| Compound | Functional | Remark | Electron barrier [eV] |
|---|---|---|---|
| TaPt3/SiGe(001) metal-semiconductor junction | ML-r2SCAN with HSE06 band edges | this method failed a lab check | 0.7 |